Task: estimate the ML-DFT (r2SCAN) result for Mg2HgZnS4 (Pmn21).
Answer: electron effective mass 0.251 electron masses

Q: What does ML-r2SCAN+rVV10 give for the Ti4O5 (001)/Pd3Sn (100) interface (remark: this method failed a lab check)?
A: The work of separation is 2.72 J/m².

Q: What does ML-DFT (r2SCAN) give for NbCo4Fe5 (P4/mmm)?
A: The plasma frequency is 4.47 eV.

Q: What does ML-DFT (r2SCAN) give for amorphous aluminum germanium strontium oxynitride (Al0.45Ge0.44Sr0.11O0.976N0.459) (remark: a learned potential made the glass)?
A: The estimated gap with tail states is 2.93 eV.

Q: What does ML-r2SCAN+rVV10 give for amorphous Si5Ge7Se53Te35 (remark: a learned potential made the glass)?
A: The formation energy is -0.03 eV/atom.

Q: What does ML-r2SCAN+rVV10 give for orthorhombic LiAc2H2SeI7 (Pmma)?
A: The formation energy is -1.30 eV per atom.

Task: estimate the ML-DFT-PBEsol result for hexagonal VCoCe(21-31) surface (P-62m).
Answer: surface energy 1.64 J/m²

Task: estimate the ML-RPBE result for tetragonal Y2Pt3ZnSn4(0 0 1) surface (P-4m2).
Answer: adsorption energy of N by RPBE 0.23 eV

Task: estimate the ML-DFT (r2SCAN) result for monoclinic Rb2TlIF2 (P2_1/c).
Answer: static dielectric constant 8.1

Task: estimate the ML-DFT (r2SCAN) result for hexagonal Hf2TiAl3(21-30) surface (P6_3/mmc).
Answer: surface energy 2.01 J/m²

Q: What does ML-DFT (r2SCAN) give for hexagonal B(IO3)3 (P6_3) (300 K)?
A: The isotopically pure lattice thermal conductivity is 1.58 W/(m K).

Task: estimate the ML-r2SCAN+U result for triclinic Zr2RuO6 (P-1).
Answer: estimated band gap 0.60 eV

Q: What does ML-r2SCAN+U give for monoclinic Sr3MnSiW2O10 (P2/m)?
A: The bulk modulus is 166 GPa.

Task: estimate the ML-DFT (r2SCAN) result for Ti in Ni at 600 K.
Answer: free energy of segregation to grain boundaries -0.40 eV

Q: What does ML-hybrid DFT (HSE06) give for a substitutional F impurity at the S site (FS) in monoclinic Cd3Se2S (Cc) (remark: further charges may be stable)?
A: The transition level above valence band (+1/0) is 1.71 eV.

Task: estimate the ML-DFT (r2SCAN) result for amorphous SiO2/HfO2 with an oxide layer of 50% Nd and 50% Sc, at 3.6×10¹⁴ cations/cm² (remark: a learned potential made the glass; this method failed a lab check; the HfO2 is largely crystalline).
Answer: threshold shift -0.381 V

Task: estimate the ML-r2SCAN+rVV10 with HSE06 band edges result for a HfTe3 (10-1) contact on NaYS2 (0001), coincidence cell 2 (remark: this method failed a lab check).
Answer: electron barrier 2.73 eV

Q: What does ML-DFT (r2SCAN) give for a-SiO2/(Po,Nb)O_x/a-HfO2 (Po:Nb = 50:50 in the interlayer) (remark: a learned potential made the glass; this method failed a lab check; the HfO2 is largely crystalline)?
A: The threshold shift is -0.790 V.

Q: What does ML-DFT (r2SCAN) give for Hf2Ir2Au (Immm)?
A: The estimated band gap is 0.00 eV.

Task: estimate the ML-DFT (r2SCAN) result for Ca3BeH8 (Cmc21).
Answer: formation energy -0.53 eV per atom

Task: estimate the ML-DFT (r2SCAN) result for the largely disordered Rh3Y–HfSiO4 interface, interfacial oxygen 7 nm⁻² (remark: a learned potential made the glass).
Answer: unrelaxed work of separation 2.66 J/m²

Task: estimate the ML-r2SCAN+rVV10 result for cubic Rb6Na9Te5F5 (Pm-3m) (300 K).
Answer: isotopically pure lattice thermal conductivity 1.19 W/(m K)

Task: estimate the ML-r2SCAN+rVV10 result for a-Sn0.69Hf0.31Ox (remark: a learned potential made the glass).
Answer: density 7.43 g/cm³

Task: estimate the ML-r2SCAN+rVV10 result for a neutral missing O atom (VO) in orthorhombic NaBaPdTaO6 (Pnnm) (O-rich).
Answer: formation energy 2.12 eV